Estimated by a model fitted to DFT

ML-predicted r2SCAN+rVV10 run on film of α-Ti₃AlC₂(0001) on body-centered cubic Nb(111) finished: work of separation (WoS) = 3.74 J/m²
ML-predicted r2SCAN+rVV10 run on Fd-3m LuIr2(100) on R-3m KLaO2(10-14) (remark: this method failed a lab check: work of separation) finished: work of separation (WoS) = 1.51 J/m²
ML-predicted r2SCAN+rVV10 run on film of face-centered cubic Al(100) on tetragonal Hf₃Ge₂(111) finished: work of separation (WoS) = 3.07 J/m²
ML-predicted r2SCAN+rVV10 run on film of cubic ZrMo₂(110) on CsCl-type ErMg(110) finished: work of separation (WoS) = 3.38 J/m²
ML-predicted r2SCAN+rVV10 run on I-4 ZnAl2Te4(100) on F-43m GaP(100) finished: work of separation (WoS) = 1.68 J/m²
ML-predicted r2SCAN+rVV10 run on film of cubic Ge(110) on cubic SiC₂N₄(110) finished: work of separation (WoS) = 0.87 J/m²
ML-predicted r2SCAN+rVV10 run on film of Td-TaIrTe₄(001) on cubic ScPt₃(110) finished: work of separation (WoS) = 1.82 J/m²
ML-predicted r2SCAN+rVV10 run on film of tetragonal BaWO₄(101) on orthorhombic NaAlF₄(010) finished: work of separation (WoS) = 0.56 J/m²
ML-predicted r2SCAN+rVV10 run on film of tetragonal PbTiO₃(100) on monoclinic As₂S₃(010) finished: work of separation (WoS) = 0.55 J/m²
ML-predicted r2SCAN+rVV10 run on film of hexagonal CuScO₂(10-10) on β-ZrMo₂O₈(20-1) finished: work of separation (WoS) = 1.01 J/m²
ML-predicted r2SCAN+rVV10 run on film of rhombohedral Pd₂₀Te₇(01-12) on monoclinic CuAl(001) finished: work of separation (WoS) = 3.09 J/m²
ML-predicted r2SCAN+rVV10 run on I4/mcm Mo5Ge3(110) on Fm-3m SrCl2(110) (remark: this method failed a lab check: work of separation) finished: work of separation (WoS) = 0.95 J/m²
ML-predicted r2SCAN+rVV10 run on film of cubic SrMg(111) on cubic perovskite KMgH₃(110) (remark: this method failed a lab check: work of separation) finished: work of separation (WoS) = 0.71 J/m²
ML-predicted r2SCAN+rVV10 run on film of orthorhombic ZrGe₂(021) on cubic LaRh₂(110) finished: work of separation (WoS) = 3.08 J/m²
ML-predicted r2SCAN+rVV10 run on film of D8m W₅Si₃(100) on orthorhombic Nb₃B₄(001) finished: work of separation (WoS) = 3.04 J/m²
ML-predicted r2SCAN+rVV10 run on film of tetragonal SnO(001) on orthorhombic MoO₃(100) finished: work of separation (WoS) = 0.62 J/m²
ML-predicted r2SCAN+rVV10 run on film of cubic PtAl(110) on monoclinic Pt₃Si(10-1) finished: work of separation (WoS) = 3.46 J/m²
ML-predicted r2SCAN+rVV10 run on film of orthorhombic Ir₂Si(001) on tetragonal BaTiO₃(100) (remark: this method failed a lab check: work of separation) finished: work of separation (WoS) = 1.58 J/m²
ML-predicted r2SCAN+rVV10 run on Fm-3m Au(111) on P21/c BaO2H2(001) (remark: this method failed a lab check: work of separation) finished: work of separation (WoS) = 0.57 J/m²
ML-predicted r2SCAN+rVV10 run on film of tetragonal Cr₅B₃(001) on cubic TmMg(110) finished: work of separation (WoS) = 3.76 J/m²
ML-predicted r2SCAN+rVV10 run on film of hexagonal TaSi₂(0001) on cubic YPd₃(100) finished: work of separation (WoS) = 4.12 J/m²
ML-predicted r2SCAN+rVV10 run on P63/mmc MoTe2(0001) on Fdd2 PdF4(010) finished: work of separation (WoS) = 1.04 J/m²
ML-predicted r2SCAN+rVV10 run on film of tetragonal NbAs(101) on orthorhombic PtSi(100) finished: work of separation (WoS) = 3.19 J/m²
ML-predicted r2SCAN+rVV10 run on film of anti-ThCr2Si2-type Gd₂BiO₂(001) on tetragonal Nb₅Ge₃(110) finished: work of separation (WoS) = 2.89 J/m²
ML-predicted r2SCAN+rVV10 run on C2/m MnPS3(001) on P2/c InNbO4(110) finished: work of separation (WoS) = 0.3 J/m²
ML-predicted r2SCAN+rVV10 run on P-3m1 Ti2O(10-10) on Pnma NdBO3(011) (remark: this method failed a lab check: work of separation) finished: work of separation (WoS) = 2.26 J/m²
ML-predicted r2SCAN+rVV10 run on Al(001) deposited on TaN-terminated Ta₂N(−12−11) (remark: this method has passed no lab check, and failed one on pairs that react) finished: interfacial cleavage energy = 3.09 J/m²
ML-predicted r2SCAN+rVV10 run on film of tetragonal Y₂BiO₂(001) on cubic Ir(100) finished: work of separation (WoS) = 4.16 J/m²
ML-predicted r2SCAN+rVV10 run on film of hexagonal Na₃As(0001) on half-Heusler LiAlSi(100) finished: work of separation (WoS) = 1.29 J/m²
ML-predicted r2SCAN+rVV10 run on film of CuAu-type NbIr(100) on rhombohedral perovskite LaCuO₃(01-12) finished: work of separation (WoS) = 6.77 J/m²
ML-predicted r2SCAN+rVV10 run on film of hexagonal BaAg₅(0001) on face-centered cubic Pb(100) finished: work of separation (WoS) = 1.28 J/m²
ML-predicted r2SCAN+rVV10 run on film of orthorhombic Nb₂C(100) on tetragonal TaAs(103) finished: work of separation (WoS) = 2.89 J/m²